ML-HSE06+D3 gives CuAlSc2P4 [I-42m] (remark: without LO-TO splitting) a highest Γ-point phonon frequency of 422 cm^-1.
ML-DFT-r2SCAN predicts that CuZnPdO4 [Imma] (remark: without LO-TO splitting) has a highest Γ-point phonon frequency of 630 cm^-1.
ML-PBE0 gives Na2MgHf(TaO4)2(SO4) [Cc] (remark: without LO-TO splitting) a highest Γ-point phonon frequency of 1150 cm^-1.
ML-DFT-r2SCAN predicts that Ba2GdO4 [Pbam] (remark: without LO-TO splitting) has a highest Γ-point phonon frequency of 497 cm^-1.
ML-DFT-r2SCAN gives Sr3O(OH)2Cl2 [P-1] (remark: without LO-TO splitting) a highest Γ-point phonon frequency of 3775 cm^-1.
ML-DFT-r2SCAN predicts that K2ZnTi2O6 [Cm] (remark: without LO-TO splitting) has a highest Γ-point phonon frequency of 784 cm^-1.
ML-DFT-r2SCAN predicts that AgIn(SO4)2 [C2/m] (remark: without LO-TO splitting) has a highest Γ-point phonon frequency of 1274 cm^-1.
ML-r2SCAN+rVV10 gives Cs2KYCl6 [P21/c] (remark: without LO-TO splitting) a highest Γ-point phonon frequency of 282 cm^-1.